Estimates from a network trained on simulations for known or invented materials (not first-principles results):

We ran ML-r2SCAN on RuW₂ (space group I4/mmm) and found that its real part of the dielectric function at 633 nm is 4.0.
When Co₂NiGe (space group Fmmm) is calculated with ML-r2SCAN, the real part of the dielectric function at 633 nm is -5.0.
When Hf₄FeRu₂Rh₃ (space group C2/m) is calculated with ML-r2SCAN, the real part of the dielectric function at 633 nm is 4.3.
When Sr2Ca3La5Pt15 (space group I4/m) is calculated with ML-r2SCAN, the real part of the dielectric function at 633 nm is 3.5.